ML-r2SCAN with hybrid band edges gives GaAs covered by a-Al0.8Sm0.2O1.5 (remark: a learned potential made the glass; this method failed a lab check; 4f levels left out) a conduction band discontinuity ΔEc (positive if higher in Al0.8Sm0.2O1.5) of 2.21 eV.
ML-DD-RSH-CAM predicts that O-site N (N(O)) in orthorhombic BaGe2O5 (Cmce, no. 64) (remark: further charges may be stable) has an E(+1/0) - E_VBM of 1.87 eV.
ML-DFT-r2SCAN gives tetragonal Co2MnSb (P4/mmm, no. 123) an unscreened plasma frequency of 4.56 eV.
ML-DFT-r2SCAN gives the (10-10) surface of MnNi4Zn2As (P63mc) a WF of 4.59 eV.
ML-DFT-r2SCAN predicts that orthorhombic Mg6Zn5CdSi3Sb9As3 (Fdd2, no. 43) has an optical dielectric constant calculated with r2SCAN of 11.7.
ML-r2SCAN+U predicts that the (103) face of monoclinic Sr2FeScO5 (P21/c, no. 14) (from the bulk band edges) has an E_vac − E_VBM of 5.17 eV.
ML-r2SCAN+rVV10 predicts that triclinic Li6Si6H12C12O5 (P-1, no. 2) has a compression modulus of 50.2 GPa.
ML-DFT-HSE06 predicts that Sb-site C (C(Sb)) in orthorhombic BaCd2Sb2 (Pnma, no. 62) (remark: further charges may be stable) has an E(0/−1) - E_VBM of 0.00 eV.
ML-HSE06 + spin-orbit coupling gives the GaSb0.5As0.5/Zn0.125Cd0.1875Mg0.6875Se heterojunction (substrate: InP(001)) (remark: this method failed a lab check) a conduction band discontinuity ΔEc (positive if higher in Zn0.125Cd0.1875Mg0.6875Se) of 0.20 eV.
ML-DFT-r2SCAN gives the (11-1) face of monoclinic Ag2Ga2SeS3 (C2, no. 5) a surface formation energy of 0.41 J/m².
ML-DFT-r2SCAN predicts that a neutral Se monovacancy (V(Se)) in orthorhombic CdAl2Se4 (Pnma, no. 62) (Se-rich conditions) has a defect formation energy of 2.85 eV.
ML-DFT-r2SCAN gives tetragonal YAg8Sc4 (I4/mmm, no. 139) a compression modulus of 87 GPa.